* W3MoSe2O6 in P3121: ML-r²SCAN+rVV10 shifted to the HSE06 gap n at 589 nm 3.59
* Ba6Na9V6In3Ga8O42 in C2/m: ML-r²SCAN shifted to the HSE06 gap n at 589 nm 1.92
* La5Sc2Ti4Al3O23 in Amm2: an ML model of an independent-particle absorption spectrum (r²SCAN, shifted to HSE06's gap) n at 589 nm 2.14
* CaVCdBr6 in P21: ML-r²SCAN+U+rVV10 shifted to the HSE06 gap n at 589 nm 1.95
* Sr3GaSb3 in Cmce: ML-r²SCAN+rVV10 shifted to the HSE06 gap n at 589 nm 3.73
* Ni2Sb3AsO9 in P42/nmc: ML-r²SCAN+U shifted to the HSE06 gap n at 589 nm 2.31
* Sc2CuO4 in P4/ncc: ML-r²SCAN shifted to the HSE06 gap n at 589 nm 2.12
* MnBaTi4S10 in P21/m: ML-r²SCAN+U shifted to the HSE06 gap n at 589 nm 3.51
* Co2Nb4O7(RuO3)4 in P-1: ML-r²SCAN shifted to the HSE06 gap n at 589 nm 3.06
* Ca6AlFe2Si6IrO24 in P-1: ML-r²SCAN+U shifted to the HSE06 gap n at 589 nm 1.81
* BaLa2SbO5 in Immm: ML-r²SCAN+U shifted to the HSE06 gap n at 589 nm 2.24
* Mg2AlO2(BO3) in Pbam: ML-r²SCAN shifted to the HSE06 gap n at 589 nm 1.68
* Sr3FeNbO7 in I4mm: ML-r²SCAN+U shifted to the HSE06 gap n at 589 nm 2.14
* MnVO3 in Pnma: ML-r²SCAN+U shifted to the HSE06 gap n at 589 nm 3.22
* Te2WO6 in P42/mnm: ML-r²SCAN+U shifted to the HSE06 gap n at 589 nm 2.54
* Ba2Mn4In2Si2S8O5 in P21: ML-r²SCAN+U shifted to the HSE06 gap n at 589 nm 2.18